# Output of a DFT surrogate (not calculations)

MgZn4CoS6 [P-43m] | ML-r²SCAN and HSE06 | largest energy harvesting figure of merit e_31,f²/ε: 0.3 GPa
Ra2Si3O8 [C2/m, monoclinic] | ML-r²SCAN+SOC | r2SCAN band gap with spin-orbit coupling: 4.3 eV